Machine-learning estimates, not calculations

- orthorhombic BaZnF4 (010) covered by hexagonal Cr2AlC (10-10): ML-estimated r²SCAN+rVV10 (remark: this method failed a lab check: work of separation) separation work 0.5 J/m²
- Ce (111) bonded to KBr (001): ML-estimated r²SCAN+rVV10 (remark: this method failed a lab check: a work of adhesion's change between two substrates) ideal work of separation (W_sep) 0.43 J/m²